# Approximate values from a learned model for real and hypothetical materials (not simulated directly)

Within ML-r2SCAN meta-GGA, Cu2MgS3SeSi (space group Pc) is found to have an electronic contribution to the dielectric constant from r2SCAN of 6.22. ScSn6Ru3IrTe6 (space group R3) was studied in ML-r2SCAN meta-GGA, where its electronic contribution to the dielectric constant from r2SCAN equals 21.8. Be7CdGe8N16 (space group P1) was studied in ML-HSE06 hybrid DFT, where its ε_∞ equals 4.88. Ag2GeIn2S6 (space group Cc) was studied in ML-r2SCAN meta-GGA, where its electronic contribution to the dielectric constant from r2SCAN equals 6.03. Within ML-HSE06 hybrid DFT, Gd6O15S2 (space group Im-3m) is found to have an ε_∞ of 3.71. Within ML-HSE06 hybrid DFT, Br2S6Sn (space group P-1) is found to have an ε_∞ of 4.85. Within ML-HSE06 hybrid DFT, Nb2O14Ti2WZn2 (space group P1) is found to have an ε_∞ of 5.09. YScTe3 (yttrium scandium telluride) (space group R3m) was studied in ML-HSE06 hybrid DFT, where its ε_∞ equals 8.7. Within ML-r2SCAN+U and HSE06, CsVF3 (space group Pm-3m) is found to have an ε_∞ of 2.53. FeHO4Ti (space group Pmc21) was studied in ML-HSE06, on the structure from r2SCAN+U, where its ε_∞ equals 4.86. Hf2Pd2GaSb (space group I-42d) was studied in ML-r2SCAN meta-GGA, where its ε_∞ equals 18.5. Mg3Al3BiP4 (magnesium aluminum bismuth phosphide) (space group Pnma) was studied in ML-r2SCAN meta-GGA, where its electronic contribution to the dielectric constant from r2SCAN equals 9.2. LaV4O8 (lanthanum vanadium oxide) (space group P1) was studied in ML-HSE06 hybrid DFT, where its ε_∞ equals 5.61. Within ML-r2SCAN meta-GGA, Ho2ScGaO6 (holmium scandium gallium oxide) (space group P21/c) is found to have an electronic contribution to the dielectric constant from r2SCAN of 4.29. Within ML-r2SCAN meta-GGA, GeS4SiZn4 (space group R3m) is found to have an electronic contribution to the dielectric constant from r2SCAN of 7.15. Ni2ScO2(AuO3) (space group Pbam) was studied in ML-HSE06 hybrid DFT, where its ε_∞ equals 5.29. Within ML-HSE06 hybrid DFT, CrCs3LaO15Po (space group P-31c) is found to have an ε_∞ of 2.98. Ca4Cr2Mg2O20V5 (space group P-1) was studied in ML-r2SCAN+U and HSE06, where its ε_∞ equals 4.69. CsRbTa2O6 (space group P-1) was studied in ML-r2SCANh, where its ε_∞ equals 3.04. Ba9MgO16Sr3Zn3 (space group C2/c) was studied in ML-HSE06 hybrid DFT, where its ε_∞ equals 3.68. YBr3 (yttrium bromide) (space group R-3) was studied in ML-HSE06 hybrid DFT, where its ε_∞ equals 3.23. cotunnite-type BaH2 was studied in ML-r2SCAN meta-GGA, where its ε_∞ equals 3.95. Within ML-r2SCAN+U and HSE06, AsO4Yb (space group I41/amd) is found to have an ε_∞ of 3.28. Ca3Cu2O4F2 (space group Pm) was studied in ML-r2SCAN and HSE06, where its ε_∞ equals 3.69.